Note: every value here is a machine-learned estimate of the named method's result; none was calculated or measured. Some random noise has been added.

With exchange and correlation described by ML-r2SCAN, the film-substrate work of separation (including relaxation, with the impurity remaining on the surface where it is more stable) for the Ta(110)/Ti-ended 211 MAX-type Ti2AlN(0001) interface after the addition of a sheet density of 6.5e14 S atoms per cm² (remark: not checked against measurements) is about 2.30 J/m².
In ML-r2SCAN, the work of separation associated with caesium chloride-type RuSi(110) coated with Os(0001), with 9.6 atoms/nm² of S at the boundary (remark: not checked against measurements) is about 0.40 J/m².
For reference, the ML-r2SCAN relaxed adhesion energy (work per area to split the interface, minimized over which surface keeps the impurity) for the Cu(111)/tugarinovite-type MoO2(-101) interface after the addition of 4.9 atoms of F per square nanometre (remark: not checked against measurements) is 1.2 J/m2.
With ML-r2SCAN+rVV10, the interfacial work of separation (both surfaces relaxed, impurity retained by the one that binds it more strongly) for Ca(111)/Al-ended Ti2AlC(0001) (211 MAX structure) with 0.86 ML of P between film and substrate (remark: this method has passed no lab check, and failed one on pairs that react) is 1.54 J/m².
We consider the Sb(0001)-on-V-ended cubic perovskite-type SrVO3(001) interface carrying 6.9 atoms of H per square nanometre (remark: this method has passed no lab check, and failed one on pairs that react), for which the ML-r2SCAN+rVV10 relaxed separation work (lower of the values for leaving the impurity on the film or on the substrate) is about 0.3 J/m².
